ML estimates for possibly hypothetical materials (not simulated directly).

With ML-r2SCAN meta-GGA, we obtain for intermetallic Lu4In5Zn2 (P2/m) a daylight transmittance of a 10 nm film of 23.3 %.
Calculations on Os6Si2B (Cm) with ML-r2SCAN meta-GGA yield a daylight transmittance of a 10 nm film of 17.5 %.
With ML-r2SCAN meta-GGA, we obtain for intermetallic YCr2Sr6 (P6/mmm) a daylight transmittance of a 10 nm film of 46.7 %.
With ML-r2SCAN meta-GGA, we obtain for ThCo2Si2 (thorium cobalt silicide) (I4/mmm) a daylight transmittance of a 10 nm film of 30.7 %.
Calculations on intermetallic Tm6Ti3SnPt3 (Pnma) with ML-r2SCAN meta-GGA yield a daylight transmittance of a 10 nm film of 26.9 %.
With ML-r2SCAN meta-GGA, we obtain for intermetallic Sc2ZrZn2 (P-31m) a daylight transmittance of a 10 nm film of 26.1 %.
With ML-r2SCAN meta-GGA, we obtain for Pd5In2Bi (I4/mmm) a daylight transmittance of a 10 nm film of 30.2 %.
With ML-r2SCAN meta-GGA, we obtain for intermetallic Au2AgSn (Pmmn) a daylight transmittance of a 10 nm film of 19.8 %.
Calculations on Ca2Ni9B (calcium nickel boride) (P6/mmm) with ML-r2SCAN meta-GGA yield a daylight transmittance of a 10 nm film of 23.7 %.
Calculations on Co2Mg3B2N3 (I4/mmm) with ML-r2SCAN meta-GGA yield a daylight transmittance of a 10 nm film of 48.3 %.
With ML-r2SCAN meta-GGA, we obtain for Ni5AuFe4 (P4/mmm) a daylight transmittance of a 10 nm film of 20.6 %.
With ML-r2SCAN meta-GGA, we obtain for MgHf2InN (magnesium hafnium indium nitride) (P4/mmm) a daylight transmittance of a 10 nm film of 24.1 %.
With ML-r2SCAN meta-GGA, we obtain for intermetallic Ba2Au6SnGa (C2/m) a daylight transmittance of a 10 nm film of 33.8 %.
Calculations on Fe3Cu2Ni3 (P3m1) with ML-r2SCAN meta-GGA yield a daylight transmittance of a 10 nm film of 21.5 %.
With ML-r2SCAN meta-GGA, we obtain for Be3CdAsPd3 (R-3) a daylight transmittance of a 10 nm film of 26.8 %.
With ML-r2SCAN meta-GGA, we obtain for intermetallic AgZnAl (P2_1/m) a daylight transmittance of a 10 nm film of 12.7 %.
With ML-r2SCAN meta-GGA, we obtain for LaNbRuP2 (lanthanum niobium ruthenium phosphide) (I-4m2) a daylight transmittance of a 10 nm film of 26.3 %.
Calculations on Ba2Sr2La5Sc5Al2 (P1) with ML-r2SCAN meta-GGA yield a daylight transmittance of a 10 nm film of 27.5 %.
With ML-r2SCAN meta-GGA, we obtain for Nb7Cu3SiIr (P-3m1) a daylight transmittance of a 10 nm film of 17.0 %.
With ML-r2SCAN meta-GGA, we obtain for Ca18Sc3SiAu2 (I-4m2) a daylight transmittance of a 10 nm film of 50.1 %.
With ML-r2SCAN meta-GGA, we obtain for intermetallic Sc3Pd2PtIn3 (P-62m) a daylight transmittance of a 10 nm film of 23.4 %.
With ML-r2SCAN meta-GGA, we obtain for Nb4VPd4P4 (niobium vanadium palladium phosphide) (I4/m) a daylight transmittance of a 10 nm film of 21.8 %.
Calculations on SScAg4 (P4/mmm) with ML-r2SCAN meta-GGA yield a daylight transmittance of a 10 nm film of 38.4 %.
Calculations on intermetallic Ti6ZnGa (P-4m2) with ML-r2SCAN meta-GGA yield a daylight transmittance of a 10 nm film of 23.1 %.